Estimated by a model fitted to DFT

ML-HSE06 run on hafnon, HfSiO4, Nb in place of one Hf atom beside a B_Si substitution (remark: shallow levels aren't counted) finished: -1/-2 level relative to the VBM = 5.56 eV